Surrogate-model predictions

4H-silicon carbide, Ti on the Si site paired with Pd on the C site
functional: ML-predicted HSE06
binding energy (positive if they attract) (Pd_C(-2) + Ti_Si(0) → Pd_C–Ti_Si(-2)): 0.85 eV

HfO2 in Pca21, Pd migration by the interstitial mechanism, polar orthorhombic, charge 0
functional: ML-predicted r2SCAN
migration barrier: 1.28 eV

diamond cubic Si in Fd-3m, H on Si's site next to Zn on Si's site
functional: ML-HSE06
binding energy (positive if they attract) (H_Si(-1) + Zn_Si(-1) → H_Si–Zn_Si(-2)): 0.73 eV

α-Al2O3 in R-3c, P on Al's site next to Zn on Al's site
functional: estimated HSE06
binding energy (positive if they attract) (between neutral defects): 4.13 eV

monoclinic ZrO2 (zirconium oxide) in P2_1/c, No. 14, diffusion of interstitial As, monoclinic, charge state +3
functional: surrogate r2SCAN
migration barrier: 3.04 eV